ML-r2SCAN meta-GGA gives the La–Si exchange defect in LaSbSiO6 in P21/m (charge: 0) an E_f (close antisite pair) of 5.11 eV.
ML-HSE06+SOC gives InGaP (In fraction 0.5)/InAlAs (In fraction 0.125), (001) orientation, at the in-plane lattice constant of GaAs (remark: this method failed a lab check) an electron barrier from In0.5Ga0.5P into In0.125Al0.875As of 0.00 eV.
ML-r²SCAN+rVV10 predicts that amorphous AlBaCaON (25.5 at.% Al, 12.1 at.% Ba, 7.2 at.% Ca, 50.8 at.% O and 4.4 at.% N) (remark: a learned potential made the glass) has a density ρ of 3.86 g cm⁻³.
ML-r2SCAN meta-GGA predicts that SrSiF6 in Fm-3m has a predicted electronic band gap of 7.71 eV.
ML-r2SCAN meta-GGA gives BaGa2Mn2O8 in P21/c a shear modulus μ of 44.3 GPa.
ML-r²SCAN with HSE06 band edges predicts that Zr2Rh on 4H-SiC(000-1) (remark: this method failed a lab check) has a Schottky barrier Φ_n of 1.58 eV.
ML-r²SCAN+rVV10 predicts that amorphous aluminum lanthanum hafnium strontium oxide (Al0.65La0.16Hf0.16Sr0.03O1.565) (remark: a learned potential made the glass) has an energy of formation ΔE_f of -3.42 eV/atom.
ML-r2SCAN meta-GGA gives amorphous SiYAlON (21.3 at.% Si, 14.6 at.% Y, 3.5 at.% Al, 42.4 at.% O and 18.2 at.% N) (remark: a learned potential made the glass) a predicted band gap E_g including band-tail states of 3.61 eV.
ML-r²SCAN with HSE06's shift gives amorphous lanthanum zirconium hafnium oxide (La0.52Zr0.37Hf0.11O1.74) (remark: a learned potential made the glass; this method failed a lab check) a predicted Tauc band gap of 5.23 eV.
ML-HSE06+SOC predicts that InGaAs (In fraction 0.75)/AlGaSb (Al fraction 0.625), (001) orientation, at the in-plane lattice constant of GaSb (remark: this method failed a lab check) has an electron barrier from In0.75Ga0.25As into Al0.625Ga0.375Sb of 1.37 eV.
ML-r2SCAN meta-GGA gives the (101) TaCr4C4 surface in I4/m a work function φ of 3.98 eV.
ML-r²SCANh gives a neutral O vacancy in TlBiO2 in R-3m (O-rich) a formation enthalpy of 2.92 eV.